Surrogate-model predictions for possibly hypothetical materials:

compound	space group	system	method	remark	result
film of Pd2B(110) on Ba3SiO5(112)	-	-	ML-r2SCAN+rVV10 with HSE06 band edges	this method failed a lab check	n-type SBH 3.60 eV
amorphous Nb78Al22 oxide	-	-	ML-r2SCAN+rVV10	a learned potential made the glass	mass density 4.05 g/cm³
CoPd	P4/mmm	-	ML-DFT (r2SCAN)	without LO-TO splitting	highest-frequency Γ mode without LO–TO splitting 234 cm^-1
Cu2MgNiO4	No. 12	temperature: 300	ML-DFT (r2SCAN)	-	average lattice thermal conductivity κL at 300 K without isotope scattering (Boltzmann transport equation, r2SCAN) 27.0 W/(m·K)